HgTi₉La₂S₄ [P1̄, #2] / ML-r²SCAN / ΔHf -0.97 eV atom⁻¹
LaOCl(001)/LiTa₃O₈(110) stack / ML-r2SCAN+rVV10 (remark: this method failed a lab check) / interface separation energy 0.55 J/m²
Sn₈MnPb₇Te₁₆ [Cm, #8] / ML-r²SCAN / K0 33.3 GPa
In₃Ca₃RbP₄ [P2₁/c, #14], substitutional O impurity at the P site / ML-DD-RSH-CAM (remark: further charges may be stable) / ε(+/0) − Ev 0.71 eV
(010)-oriented tristrontium tungstate surface [P2₁/c, #14], from the bulk band edges / ML-r²SCAN / ionization potential 6.08 eV
Sr6Ti3B2P9Pd14 [R3m] / ML-r²SCAN / free-carrier plasma frequency 2.13 eV
Si₃Sb [I4̄, #82] / ML-r2SCAN+rVV10 / estimated band gap Eg 0.06 eV
Rh3B [Cmcm], (011) surface / ML-r²SCAN / surface energy γ 2.14 J/m²
Co₇₉Y₉Nb₅Si₇ glass (at.%) / ML-r²SCAN (remark: a learned potential made the glass) / mass per unit volume 7.86 g/cm^3
(101)-oriented Ru₂K₄SeCl₁₀ surface [I4/mmm, #139], from the bulk band edges / ML-HSE06 / ionization potential 6.06 eV
Si0.53125Ge0.46875/Si0.9375Ge0.0625 on Ge(110) / ML-HSE06 + SOC (remark: this method failed a lab check) / conduction band step from Si₀.₅₃₁₂₅Ge₀.₄₆₈₇₅ to Si₀.₉₃₇₅Ge₀.₀₆₂₅ -0.26 eV
Pd₃Mg₂O₈ [C2/m, #12] / ML-r²SCAN / high-frequency dielectric constant 6.63
Hf₄GeSi₇ [I2₁2₁2₁, #24], Ge–Si exchange defect, charge: 0 / ML-r²SCAN / formation energy of a close antisite pair -0.06 eV
(TiO₂)₀.₄₆₂(HfO₂)₀.₄₄(Ta₂O₅)₀.₀₉₉ glass / ML-r2SCAN+rVV10 (remark: a learned potential made the glass) / ΔEf -3.41 eV atom⁻¹
monolayer α-In₂Se₃ (octahedral In down)/NbS₂ / ML-r2SCAN+rVV10 with HSE06 band edges (remark: this method failed a lab check) / Ec − EF at the interface 0.71 eV
Ge₀.₅Si₀.₅/Ge₀.₄₀₆₂₅Si₀.₅₉₃₇₅ on a (001) Si₀.₂₅Ge₀.₇₅ substrate / ML-HSE06 + SOC (remark: this method failed a lab check) / valence band step from Si₀.₅₉₃₇₅Ge₀.₄₀₆₂₅ to Si₀.₅Ge₀.₅ 0.04 eV